Rough figures, taken from calculations and perturbed at random

With approximate HSE06, we obtain for Sr on Hf's site next to interstitial H in HfZrO4 in Pc (an ordered alloy) (remark: the host may rearrange around Sr_Hf–H_i(+2); the host may rearrange around Sr_Hf–H_i(+1)) a double donor level (2+/1+) below Ec of 5.33 eV.
Calculations on a complex of sulfur incorporated on the phosphorus sublattice and tin incorporated on the indium sublattice in ZB InP with approximate HSE06 yield an E_bind for neutral pair from neutral constituents (energy released on pairing) of -0.23 eV.
With approximate HSE06, we obtain for a complex of aluminum incorporated on the gallium sublattice and nitrogen incorporated on the oxygen sublattice in beta-Ga2O3 in C2/m an E_bind for neutral pair from neutral constituents (energy released on pairing) of -0.51 eV.
Calculations on Fe migration by the interstitial mechanism in InGaZnO4 in P2/m (ordered crystalline, charge +3, unpaired electrons: 5) with approximate r²SCAN yield a migration energy along [0 1 0] of 0.99 eV.
With approximate HSE06, we obtain for a complex of calcium incorporated on the zirconium sublattice and strontium incorporated on the zirconium sublattice in monoclinic ZrO2 (remark: the host may rearrange around Ca_Zr–Sr_Zr(0); the host may rearrange around Ca_Zr(0); the host may rearrange around Sr_Zr(0)) an E_bind for neutral pair from neutral constituents (energy released on pairing) of 1.2 eV.
With approximate HSE06, we obtain for a complex of fluorine incorporated on the oxygen sublattice and gallium incorporated on the zinc sublattice in wurtzite ZnO in P63mc an E_bind for EF at midgap (energy released on pairing) of -0.77 eV.
Calculations on palladium hopping between interstitial positions in zinc-blende BN (neutral charge state) with approximate HSE06 yield an energy barrier for three-dimensional migration of 2.47 eV.
Calculations on a complex of fluorine incorporated on the oxygen sublattice and lutetium incorporated on the hafnium sublattice in monoclinic HfO2 in P21/c with approximate HSE06 yield an E_bind for F_O^{1+} + Lu_Hf^{1-} -> (F_O–Lu_Hf)^{0} (energy released on pairing) of 0.4 eV.
With approximate r²SCAN, we obtain for K migration by the interstitial mechanism in La2O3 in P-3m1 (hexagonal, charge +1) a migration energy barrier Em parallel to the (0 0 1) plane of 0.83 eV.
Calculations on a complex of phosphorus incorporated on the silicon sublattice and a germanium vacancy in zinc-blende SiGe (ordered alloy phase) with approximate HSE06 (remark: P_Si–v_Ge(+1) can rearrange into a lower defect; P_Si–v_Ge(0) can rearrange into a lower defect; at or just beyond a band edge in HSE06) yield a donor level (1+/0) above Ev of -0.48 eV.
Calculations on Mg on Si's site next to interstitial H in 4H-SiC in P63mc with approximate HSE06 yield an acceptor level (0/1−) above Ev of 0.35 eV.
With approximate HSE06, we obtain for Al on Si's site next to In on Si's site in diamond cubic Si in Fd-3m an E_bind for EF at midgap (energy released on pairing) of 0.24 eV.
Calculations on Be on C's site next to O on C's site in C in Fd-3m with approximate HSE06 yield an E_bind for Be_C^{1-} + O_C^{0} -> (Be_C–O_C)^{1-} (energy released on pairing) of 5.49 eV.
With approximate HSE06, we obtain for arsenic hopping between interstitial positions in wurtzite AlN (1- charge state) an energy barrier for three-dimensional migration of 2.29 eV.
Calculations on a complex of indium incorporated on the gallium sublattice and a lithium interstitial defect in zinc-blende GaAs with approximate HSE06 yield an E_bind for EF at the VBM (energy released on pairing) of 0.13 eV.
Calculations on a complex of tantalum incorporated on the tin sublattice and a tin vacancy in rutile SnO2 with approximate HSE06 (remark: Ta_Sn–v_Sn can rearrange into a lower defect; v_Sn can rearrange into a lower defect) yield an E_bind for Ta_Sn^{1+} + V_Sn^{3-} -> (Ta_Sn–V_Sn)^{2-} (energy released on pairing) of 2.94 eV.